Within ML-r2SCAN, WZr on amorphous Al2O3 with 2 O/nm² between them (remark: a learned potential made the glass; this method failed a lab check) is found to have an eWF of 3.8 eV.
a Lu3Tc/a-Al2O3 gate stack was studied in ML-r2SCAN (remark: a learned potential made the glass; this method failed a lab check), where its eWF equals 3.4 eV.
a crystalline Nb3TaN4/a-Al2O3 gate stack was studied in ML-r2SCAN (remark: a learned potential made the glass; this method failed a lab check), where its eWF equals 4.9 eV.
a BaNi/a-ZrO2 gate stack was studied in ML-r2SCAN (remark: a learned potential made the glass; this method failed a lab check), where its eWF equals 3.6 eV.
Within ML-r2SCAN, Ga3Al on amorphous HfO2 with 2 O/nm² between them (remark: a learned potential made the glass; this method failed a lab check) is found to have an eWF of 3.9 eV.
Within ML-r2SCAN, a crystalline RePd/a-ZrO2 gate stack (remark: a learned potential made the glass; this method failed a lab check) is found to have an eWF of 4.4 eV.
Within ML-r2SCAN, a Be3Al/a-ZrO2 gate stack (remark: a learned potential made the glass; this method failed a lab check) is found to have an eWF of 3.7 eV.
Within ML-r2SCAN, a TcPd/a-Al2O3 gate stack (remark: a learned potential made the glass; this method failed a lab check) is found to have an eWF of 4.7 eV.
an Al3Nb/a-Al2O3 gate stack was studied in ML-r2SCAN (remark: a learned potential made the glass; this method failed a lab check), where its eWF equals 3.7 eV.
crystalline Ta3YN4 on amorphous HfO2 was studied in ML-r2SCAN (remark: a learned potential made the glass; this method failed a lab check), where its eWF equals 3.7 eV.
a largely disordered HfNb/a-SiO2 gate stack was studied in ML-r2SCAN (remark: a learned potential made the glass; this method failed a lab check), where its eWF equals 3.7 eV.
Within ML-r2SCAN, an AlPd/a-SiO2 gate stack (remark: a learned potential made the glass; this method failed a lab check) is found to have an eWF of 4.2 eV.
a crystalline Mo/a-HfSiO4 gate stack, with 7 interfacial O atoms per nm² was studied in ML-r2SCAN (remark: a learned potential made the glass; this method failed a lab check), where its eWF equals 4.8 eV.
a crystalline Ru3ZrC4/a-HfSiO4 gate stack, with 2 interfacial O atoms per nm² was studied in ML-r2SCAN (remark: a learned potential made the glass; this method failed a lab check), where its eWF equals 4.4 eV.
Within ML-r2SCAN, a crystalline VWN2/a-Al2O3 gate stack (remark: a learned potential made the glass; this method failed a lab check) is found to have an eWF of 3.8 eV.
a CoLa/a-SiO2 gate stack was studied in ML-r2SCAN (remark: a learned potential made the glass; this method failed a lab check), where its eWF equals 2.9 eV.
Within ML-r2SCAN, an AlBa/a-Al2O3 gate stack, with 4.5 interfacial O atoms per nm² (remark: a learned potential made the glass; this method failed a lab check) is found to have an eWF of 3.1 eV.
Within ML-r2SCAN, a VSi/a-ZrO2 gate stack (remark: a learned potential made the glass; this method failed a lab check) is found to have an eWF of 4.1 eV.
Within ML-r2SCAN, a crystalline NbRh/a-Al2O3 gate stack (remark: a learned potential made the glass; this method failed a lab check) is found to have an eWF of 4.3 eV.
Within ML-r2SCAN, a Mo3Ni/a-ZrO2 gate stack (remark: a learned potential made the glass; this method failed a lab check) is found to have an eWF of 4.1 eV.
a BeTi/a-Al2O3 gate stack was studied in ML-r2SCAN (remark: a learned potential made the glass; this method failed a lab check), where its eWF equals 3.7 eV.
Within ML-r2SCAN, crystalline InTiC2 on amorphous ZrO2 (remark: a learned potential made the glass; this method failed a lab check) is found to have an eWF of 3.8 eV.
a crystalline Nb3WC4/a-ZrO2 gate stack was studied in ML-r2SCAN (remark: a learned potential made the glass; this method failed a lab check), where its eWF equals 4.1 eV.
an IrTc/a-ZrO2 gate stack was studied in ML-r2SCAN (remark: a learned potential made the glass; this method failed a lab check), where its eWF equals 4.5 eV.